## Fm-3m ScSb(100) on Fddd TiGe2(010)
ML-r2SCAN+rVV10 results
remark: this method failed a lab check
work per unit area to separate the interface into two free surfaces: 1.2 J/m2